Approximate values: calculated results with some random noise added.

Approximate r2SCAN+rVV10 with HSE06 band edges | monolayer MoSi2N4 stacked on monolayer PtTe2 | conduction-band offset (MoSi2N4 minus PtTe2) | 0.28 eV
The approximate r2SCAN meta-GGA prediction for the (2-/3-) CTL above the VBM of a C-on-O substitution neighboring a Sr-on-Hf substitution in monoclinic HfO2 (P21/c, monoclinic) is about 3.3 eV.
The approximate r2SCAN+rVV10 with HSE06 band edges result for the conduction-band offset (La2SiO5 minus MgSe2) of X1-La2SiO5(010) on top of cubic MgSe2(100) is about 1.76 eV.
The approximate r2SCAN meta-GGA functional places the activation barrier for 3D migration (upper bound) for Si migration by the vacancy mechanism in Al2O3 (R-3c, corundum, on Al's site, paired with a vacancy of Al, charge -2) at about 2.4 eV.
The entry for a pyrite CoS2(100) contact on orthorhombic Cs2S3(010) (remark: this method failed a lab check: a barrier's change between two metals on one substrate) records the approximate r2SCAN+rVV10 with HSE06 band edges n-type barrier height as about 1.98 eV.
Result for an Al-on-Hf substitution neighboring a Sr-on-Hf substitution in HfO4Zr (Pc, monoclinic, ordered alloy) (remark: the host may rearrange around Al_Hf–Sr_Hf(0)), approximate HSE06 hybrid DFT level, binding energy Eb (> 0 is attractive) for neutral pair from neutral constituents: about 0.63 eV.
Estimated substitutional impurity energy on the gallium site in the bulk region of GaAs, referenced to the principal interface site for Cd incorporated on Ga or In sites at the In0.25Ga0.75As/GaAs(001) heterojunction interface (at a coverage of 1.56 × 10¹⁴ atoms cm⁻²) (approximate r2SCAN meta-GGA): about 0.26 eV.
Applied to a H interstitial defect neighboring a H interstitial defect in wurtzite AlN (P63mc, hexagonal), approximate HSE06 hybrid DFT gives the metastable (0/1-) CTL above the VBM as about 5.81 eV.
System: diffusion of the Sc_Mg-V_Mg complex in rock-salt MgO (q = -1); functional: approximate r2SCAN meta-GGA; highest transition state energy for dopant hopping: 3.28 eV.
Turning to diffusion of the Sn_Mo-V_Mo complex in bcc Mo, the approximate r2SCAN meta-GGA activation energy for diffusion (Ea) amounts to 4.28 eV.
The binding energy Eb (> 0 is attractive) for B_Si′ + Cu_i^{•} → (B_Si-Cu_i)^{×} for substitutional B neighboring a Cu interstitial defect in diamond cubic Si (Fd-3m, cubic), according to approximate HSE06 hybrid DFT, is about 0.69 eV.
For a F-on-O substitution neighboring a Ti vacancy in rutile (O2Ti) (remark: sensitive to the host's soft mode; the host may rearrange around F_O–v_Ti(0); F_O–v_Ti can rearrange into a lower defect; the host may rearrange around v_Ti(0)), approximate HSE06 hybrid DFT gives the binding energy Eb (> 0 is attractive) for neutral pair from neutral constituents as 2.1 eV.
For Pnma LaYO3(100) on Pnnm OsSb2(010), we find the approximate r2SCAN+rVV10 with HSE06 band edges conduction-band offset (LaYO3 minus OsSb2) to be about 3.1 eV.
Our approximate r2SCAN+rVV10 with HSE06 band edges estimate of the valence-band offset (CdTe minus Cu2HgGeS4) for F-43m CdTe(110) on I-42m Cu2HgGeS4(110) is about -0.13 eV.
